the (110) LiBi₅V₄O₁₈ surface in Pmc2₁ was studied in ML-r²SCAN, where its specific surface energy equals 0.55 J m-2.